Crystal; Space group; Case; Theory; Remark; Result
BeGeAsSb; Cc; Sn on Sb's site; an ML model of the study of a defect (r2SCAN, against HSE06's band edges); further charges may be stable; defect formation energy E_f (EF at midgap, most favorable chemical potentials) 0.47 eV
Cu1 K1 S1; Pnma; Ni(Cu), in the growth that favours it most; ML-r2SCAN+rVV10 with HSE06 band edges; further charges may be stable; ΔHf (EF = E_VBM + Eg/2) 1.14 eV
terbium orthophosphate (TbPO4); I41/amd; Se(O), in the growth that favours it most; ML-r2SCAN with HSE06 band edges; further charges may be stable; ΔHf (EF = E_VBM + Eg/2) 2.48 eV
Ba1 Cu2 O2; I41/amd; Ca(Ba), in the growth that favours it most; ML-r2SCAN with HSE06 band edges; further charges may be stable; ΔHf (EF = E_VBM + Eg/2) 0.62 eV
Ba5 Sb6 Sn2; Pbam; Se(Sb), in the growth that favours it most; ML-r2SCAN with HSE06 band edges; further charges may be stable; ΔHf (EF = E_VBM + Eg/2) 0.84 eV
aluminium titanate (Al2TiO5); Cc; Cu(i); an ML model of the study of a defect (r2SCAN, against HSE06's band edges); further charges may be stable; defect formation energy E_f (EF at midgap, most favorable chemical potentials) 2.39 eV
Cu2 O5 Pt1 Zr1; Pnma; Ni(Cu), in the growth that favours it most; ML-r2SCAN+rVV10 with HSE06 band edges; further charges may be stable; ΔHf (EF = E_VBM + Eg/2) 0.86 eV
O8 P2 Rb1 V1; P21/c; Rh(V), in the growth that favours it most; ML-r2SCAN with HSE06 band edges; further charges may be stable; ΔHf (EF = E_VBM + Eg/2) 2.35 eV